Estimated by a model fitted to DFT

Within ML-estimated HSE06, Cu on Hf's site next to W on Hf's site in monoclinic HfO2 is found to have a binding energy (positive if they attract) (Cu_Hf(-2) + W_Hf(+1) → Cu_Hf–W_Hf(-1)) of 1.45 eV.